## P3221 SiO2(01-11) on Pm-3m RbAu(110)
ML-r2SCAN+rVV10 results
remark: this method failed a lab check
ideal work of separation (W_sep): 1.3 J/m²

## amorphous SiO2/HfO2 with an oxide layer of 50% Ti and 50% Te
ML-r²SCAN results
remark: a learned potential made the glass; this method failed a lab check; the HfO2 is largely crystalline
Vt shift: -0.58 V

## orthorhombic AlGa2La in No. 63
ML-r²SCAN results
shear modulus G: 47 GPa

## monoclinic C17H18O2 in No. 4, O self-interstitial
ML-HSE results
remark: further charges may be stable
acceptor level (0/−) above Ev: 3.2 eV

## SnC3O7 in P21/m, neutral Sn vacancy, Sn-rich
ML-r²SCAN results
formation energy: 4.1 eV

## tetragonal Cu2Sc3Zn9 in No. 123
ML-r²SCAN results
estimated band gap Eg: 0.0 eV

## amorphous Zr51Ni20B16Ir13
ML-r²SCAN results
remark: a learned potential made the glass; the modulus is about 15% above a fully relaxed glass's
elastic modulus (E): 103 GPa

## melt-quenched amorphous (Ta2O5)0.6(P2O5)0.4
ML-r2SCAN+rVV10 results
remark: a learned potential made the glass
energy of formation ΔEf: -2.8 eV per atom

## trigonal CsSe14Si7 in No. 147
ML-r2SCAN+rVV10 results
estimated band gap Eg: 1.4 eV

## monoclinic CoNiS2Zn2 in No. 12
ML-HSE results
E_f: -0.5 eV per atom

## melt-quenched amorphous (SiO2)0.718(B2O3)0.224(Al2O3)0.058
ML-r2SCAN+rVV10 results
remark: a learned potential made the glass
energy of formation ΔEf: -2.8 eV per atom

## monoclinic Au2HfMgO4(110) surface in No. 15, from the bulk band edges
ML-HSE results
ionisation energy: 5.5 eV